ML-r²SCAN gives RaNa6F12 (R-3m) a hole effective mass mh* of 10.3 m₀.
ML-r2SCAN+rVV10 gives CsAgGa2Cl8 (P-3) a hole effective mass mh* of 8.3 m₀.
ML-r2SCAN+rVV10 predicts that Ba2InSbTe5 (Cmc21) has a hole effective mass mh* of 0.58 m₀.
an ML model of a calculation of effective masses (r2SCAN on HSE06's structure, without spin-orbit coupling) predicts that Sr4P2O (P21/m) has an avg. mh* of 0.91 m₀.
ML-r²SCAN gives Y3CdAlS7 (P63) a hole effective mass mh* of 1.40 m₀.
ML-r²SCAN gives Sr3Zn2Cd3O8 (P23) a hole effective mass mh* of 3.8 m₀.
ML-r2SCAN+rVV10 predicts that Cs2RuBr4F2 (I4/mmm) has a hole effective mass mh* of 3.14 m₀.
ML-r²SCAN gives Ag2Zn2O3 (P43212) a hole effective mass mh* of 1.98 m₀.
ML-r²SCAN gives FrNb(AsO4)2 (C2/m) a hole effective mass mh* of 5.2 m₀.
ML-r2SCAN+rVV10 gives Sc2GeSe5 (P21/c) a hole effective mass mh* of 0.93 m₀.
ML-r²SCAN gives K2UTiO6 (Fm-3m) a hole effective mass mh* of 1.85 m₀.
ML-r2SCAN+rVV10 gives SrSc4Al2Se10 (Cm) a hole effective mass mh* of 0.87 m₀.